Lu5Co6Ir11Pd3 in Pmma | ML-r²SCAN | Poisson's ratio 0.308
Cu3GaMn4O14 in P1 | ML-r²SCAN+U | Poisson's ratio 0.289
RbC4O3SF9 in P-1 | ML-r²SCAN+rVV10 | Poisson's ratio 0.294
Ni4AuCu2Ag in R-3m | ML-r²SCAN | Poisson's ratio 0.350
ZnRu2O6 in P-31m | ML-r²SCAN | Poisson's ratio 0.341
C8H4TiO4 in P2/c | ML-r²SCAN+rVV10 | Poisson's ratio 0.294
La4Ni3Ge2MoW2 in Pnma | ML-r²SCAN | Poisson's ratio 0.317
Pt3N2 in R-3c | ML-r²SCAN | Poisson's ratio 0.375
Ca3PtIn5 in P-62m | ML-r²SCAN | Poisson's ratio 0.262
La2Ni4YSi in P-3m1 | ML-r²SCAN | Poisson's ratio 0.362
Ge2ZrTe2Se in C2/m | ML-r²SCAN | Poisson's ratio 0.213
In5Ga6Sn5 in R-3m | ML-r²SCAN | Poisson's ratio 0.410